Machine-learning estimates, not calculations

According to ML-predicted HSE06 hybrid DFT, Zr on Ga's site next to interstitial Cu in β-Ga2O3 (C2/m) (remark: shallow levels aren't counted) has a (0/+2) defect level above the top of the valence band of 3.59 eV.
At the estimated HSE06 hybrid DFT level, Cd on B's site next to a vacancy of B in BN (F-43m) (remark: shallow levels aren't counted) shows a (0/+1) defect level above the top of the valence band of 0.73 eV.
At the ML-estimated HSE06 hybrid DFT level, the Y-Co pair (Y_Ga–Coᵢ) in wurtzite GaN (P6₃mc) (remark: shallow levels aren't counted) shows a (+1/+2) defect level above the top of the valence band of 1.35 eV.
At the estimated HSE06 hybrid DFT level, the Li-Ni pair (Liᵢ–Niᵢ) in monoclinic HfO₂ (P2₁/c) (remark: shallow levels aren't counted) shows a (+1/+2) defect level above the top of the valence band of 2.98 eV.
At the estimated HSE06 hybrid DFT level, the Ge-Na pair (GeAl–NaAl) in α-Al₂O₃ (remark: shallow levels aren't counted) shows a (+1/+2) defect level above the top of the valence band of 0.33 eV.
At the surrogate HSE06 hybrid DFT level, the Re-S pair (ReSi–SO) in alpha-quartz O₂Si (P3₂21) (remark: shallow levels aren't counted) shows a (−1/0) defect level above the top of the valence band of 6.03 eV.
According to ML-predicted HSE06 hybrid DFT, the W-H pair (W_Zr–Hᵢ) in m-O₂Zr (remark: shallow levels aren't counted) has a (−2/−1) defect level above the top of the valence band of 4.95 eV.
According to surrogate HSE06 hybrid DFT, the Be-F pair (BeZr–FO) in HfO₄Zr (Pc) (ordered mixed crystal) (remark: shallow levels aren't counted) has a (+1/+2) defect level above the top of the valence band of 0.7 eV.
According to estimated HSE06 hybrid DFT, Ge on Si's site next to interstitial Mn in 4H-SiC (P63mc) (remark: shallow levels aren't counted) has a (+2/+3) defect level above the top of the valence band of 0.11 eV.